Estimates, from a fitted model

# ML-estimated high-frequency permittivity; ML-estimated shear modulus [GPa]
RuSb3, 23.7, 58
MgCr2Se4, 7.4, 27
NbPb3O4 (I-42m, tetragonal), 6.2, 19
Ce0.8Ho0.2O1.75 (Ia-3), 4.63, 67
BaAgF3, 2.44, 18
Ge2O, 9.3, 27
ZnNb3Se10, 10.8, 24
MnBi0.1Sb1.9Te4, 30.2, 17
Tb3Sb4Pd3, 15.2, 39
As2Cd0.92Zn0.08, 11.1, 21
Na0.9K0.1F (Fm-3m), 1.74, 28
Tb3O4Br, 3.78, 44
Al13K3S21, 4.30, 17
Bi0.19Y0.81VO4, 4.25, 45
Pb1.83Mg0.5Nb1.5O6.39, 5.7, 48
PdBr4, 7.0, 7.2
Cs5PdCl7, 2.62, 6.7
Sm2Fe6Pb5O18, 6.4, 54
Ag3NbO4, 4.91, 15
Sr6Te5S, 5.3, 24
BaP2S6, 4.49, 12
Ru5Sb8, 23.5, 73
RuBr2O, 12.6, 18
Mg0.7Cd0.3SiP2, 8.1, 37
antimony pentafluoride, 2.03, 14
ZnFe6O10, 5.4, 65
scandium iodide, 4.79, 9
Ge0.97Pb0.03, 18.3, 44
FeAs2S4, 8.6, 18
InMnPO, 9.2, 31
CTe4, 13.7, 11
RbSrCl3, 2.45, 11